Provenance: each value below was estimated by a machine-learned model emulating the named method, and none was calculated or measured. Some random noise has been added.

For a single vacancy adjacent to a single Mo atom replacing Ge in germanium, the defect-pair binding energy (all species neutral, positive for attraction) at the ML-estimated HSE06 level of theory is about 2.0 eV.
This section concerns Si containing Ag at an interstitial site attached to the dopant-decorated vacancy Bi4V (remark: all defects neutral), whose incremental interstitial binding energy in ML-estimated HSE06 is 0.62 eV.
We consider the 1NN complex of Hf at a site normally held by Ge with Cl substituting for Ge in Ge, for which the ML-estimated HSE06 binding energy (cost of moving the two defects far apart, all species neutral) is about 2.5 eV.
For the binding energy (separated minus paired, all defects neutral) for a complex of Se at a site normally held by Si and one Hf atom in an interstitial position at nearest-neighbour separation in silicon, the ML-estimated HSE06 value is 0.7 eV.
The predicted bulk-to-interface transfer energy (dopant energy at the best interface site minus that in the semiconductor) for one W atom in an interstitial position at the interface between Mo and Ge(001) (remark: an idealized interface), using ML-estimated r2SCAN, is -3.0 eV.
